Approximate values from a learned model for known or invented materials (not first-principles results).

1. GaRbTe$_{2}$ (#140), Rb vacancy defect, growth conditions giving the lowest defect formation energy: ML-r2SCAN+rVV10 with HSE06 band edges (remark: further charges may be stable) defect formation energy at mid-gap 0.50 eV
2. Bi$_{2}$Sr$_{2}$Te$_{5}$ (#164), neutral Te vacancy defect, under tellurium-rich conditions: ML-r2SCAN+rVV10 E$_{form}$ 2.12 eV
3. ZrCr$_{7}$Sn$_{8}$Te$_{35}$Au$_{7}$(001) slab (#11): ML-r2SCAN+rVV10 work function φ 5.19 eV
4. amorphous Ga$_{0.49}$Sn$_{0.33}$Zr$_{0.18}$O$_{1.755}$: ML-DFT-r2SCAN (remark: a learned potential made the glass) low-frequency dielectric constant 14.4
5. amorphous Ge$_{44}$Se$_{7}$Si$_{9}$Te$_{40}$: ML-DFT-r2SCAN (remark: a learned potential made the glass) low-frequency dielectric constant 23.1
6. LiMgAl4Ge6O16 (R-3m): ML-DFT-r2SCAN predicted band gap 2.96 eV
7. Pt$_{2}$Tm$_{3}$La$_{2}$(2$\bar{1}$0) slab (#2): ML-DFT-PBEsol work function φ 3.14 eV
8. ScFe2Mo2SO10 (P43), at 300 K: ML-r2SCAN+U lattice thermal conductivity without isotope scattering 2.55 W m⁻¹ K⁻¹
9. CoGa$_{3}$O$_{6}$ (#148), O vacancy migration, ion charge: -2, path: the easiest: ML-HSE06 on a learned potential's paths migration energy ΔE$_{m}$ 1.30 eV
10. C$_{6}$H$_{10}$CdN$_{4}$O$_{8}$S$_{2}$ (#14): ML-r2SCAN+rVV10 effective mass of electrons 6.1 m₀
11. amorphous K$_{0.76}$Nb$_{0.15}$Si$_{0.09}$O$_{0.935}$: ML-r2SCAN+rVV10 (remark: a learned potential made the glass) mass per unit volume 3.23 g cm⁻³
12. junction between AlAs$_{1-x}$Sb$_{x}$ (x = 0.875) and MgS$_{1-x}$Te$_{x}$ (x = 0.4375) on Al$_{0.875}$Ga$_{0.125}$Sb(001): ML-HSE06 with spin–orbit coupling (remark: this method failed a lab check) ΔE$_{v}$ (AlAs$_{0.125}$Sb$_{0.875}$ relative to MgS$_{0.5625}$Te$_{0.4375}$) 1.36 eV
13. film of Cd(0001) on Ru-terminated RuSi(111): ML-r2SCAN+rVV10 (remark: this method failed a lab check) work of separation (WoS) 1.85 J/m^2
14. MgHfAs2 (I-42d), As on Hf's site: ML-DFT-HSE06 (remark: further charges may be stable) transition level ε(0/-1) measured from the VBM 1.25 eV
15. Cs$_{5}$OBr$_{2}$(021) slab (#5): ML-BEEF-vdW, on RPBE's structures H adsorption energy (BEEF-vdW) -0.34 eV
16. P4/mmm PdHg(101) on I-42m Cu2ZnSiTe4(103): ML-r2SCAN+rVV10 with HSE06 band edges (remark: this method failed a lab check) E$_{c}$ − E$_{F}$ at the interface 0.60 eV
17. YCl$_{3}$O$_{12}$ (#176): ML-DFT-r2SCAN m$_{h}$* 14.7 m₀
18. Au$_{4}$PtSc$_{12}$Mg$_{7}$ (#129): ML-r2SCAN, quasi-harmonic to first order mean linear thermal expansion coefficient at room temperature from r2SCAN 12.6 10⁻⁶/K
19. TiHfCa$_{2}$N$_{4}$ (#10): ML-DD-RSH-CAM predicted band gap 1.15 eV
20. Zn$_{3}$Ir$_{2}$La$_{3}$ (#63): ML-DFT-r2SCAN shear elastic modulus 17.8 GPa
21. Al$_{3}$Y on a-SiO$_{2}$: ML-DFT-r2SCAN (remark: a learned potential made the glass; this method failed a lab check) EWF 3.66 eV
22. ZnPt$_{4}$Si$_{3}$(01$\bar{1}$2) slab (#146): ML-DFT-PBEsol surface energy σ 1.08 J/m^2
23. In$_{2}$Ca$_{3}$ (#15): ML-DFT-r2SCAN ω$_{p}$ 2.60 eV
24. Y2Mo4O15 (P21/c), Mn on Mo's site: ML-r2SCAN with HSE06 band edges (remark: further charges may be stable) transition level ε(+1/0) measured from the VBM 1.84 eV
25. Cu2TiO4 (Pnma): ML-DFT-HSE06 (remark: without LO-TO splitting) ω$_{max}$(Γ) 846 1/cm
26. amorphous Al$_{9}$S$_{17}$Te$_{74}$: ML-r2SCAN+rVV10 (remark: a learned potential made the glass) mass per unit volume 5.10 g cm⁻³
27. SnAlNaP$_{2}$ (#156): ML-r2SCAN and r2SCAN+rVV10 ε$_{∞}$ 8.8
28. Fe$_{3}$Zr$_{3}$SiP$_{2}$ (#189): ML-DFT-r2SCAN formation energy per atom -0.90 eV per atom
29. V$_{2}$SiSb$_{2}$F$_{20}$(211) slab (#202), from the bulk band edges: ML-DFT-HSE06 ionisation energy 9.88 eV
30. R-3 BaSnF6(11-20) on Cm ScAl3N4(010) [wurtzite (11-20)]: ML-r2SCAN+rVV10 with HSE06 band edges ΔE$_{v}$ (BaSnF$_{6}$ relative to ScAl$_{3}$N$_{4}$) -4.40 eV
31. TcTi on amorphous Al2O3 with 4.5 O/nm² between them: ML-DFT-r2SCAN (remark: a learned potential made the glass; this method failed a lab check) EWF 4.25 eV
32. CoBr2·2H2O (C2/m), (31-1) surface, from the bulk band edges: ML-DFT-HSE06 ionisation energy 7.12 eV